monolayer WSSe (S side down) on Zn(0001) by ML-r2SCAN+rVV10 -> unrelaxed work of adhesion 0.45 J m⁻²
monolayer WSi2N4/platinum ditelluride by ML-r2SCAN+rVV10 -> unrelaxed work of adhesion 0.28 J m⁻²
monolayer PtS2 on MoSi2(110) by ML-r2SCAN+rVV10 -> unrelaxed work of adhesion 1.28 J m⁻²
monolayer tin diselenide/tungsten disilicide (110) by ML-r2SCAN+rVV10 -> unrelaxed work of adhesion 2.58 J m⁻²
monolayer platinum ditelluride/scandium(0001) by ML-r2SCAN+rVV10 -> unrelaxed work of adhesion 2.25 J m⁻²
monolayer WSi2N4/palladium(110) by ML-r2SCAN+rVV10 -> unrelaxed work of adhesion 0.77 J m⁻²
monolayer bismuth oxychloride/niobium(110) by ML-r2SCAN+rVV10 -> unrelaxed work of adhesion 1.04 J m⁻²
monolayer zirconium triselenide/vanadium nitride (100) by ML-r2SCAN+rVV10 -> unrelaxed work of adhesion 1.05 J m⁻²
monolayer MoSe2 on Cr(110) by ML-r2SCAN+rVV10 -> unrelaxed work of adhesion 1.64 J m⁻²
monolayer WSi2N4/iridium ditelluride by ML-r2SCAN+rVV10 -> unrelaxed work of adhesion 0.29 J m⁻²
monolayer bismuth oxychloride/antimony(0001) by ML-r2SCAN+rVV10 -> unrelaxed work of adhesion 0.24 J m⁻²
monolayer h-BN/magnesium(0001) by ML-r2SCAN+rVV10 -> unrelaxed work of adhesion 0.19 J m⁻²
monolayer tungsten diselenide/zirconium silicon sulfide by ML-r2SCAN+rVV10 -> unrelaxed work of adhesion 0.31 J m⁻²
monolayer tin selenide/tin(101) by ML-r2SCAN+rVV10 -> unrelaxed work of adhesion 0.54 J m⁻²
monolayer bismuth telluride/silver(100) by ML-r2SCAN+rVV10 -> unrelaxed work of adhesion 0.82 J m⁻²
monolayer tungsten disulfide/titanium disulfide by ML-r2SCAN+rVV10 -> unrelaxed work of adhesion 0.28 J m⁻²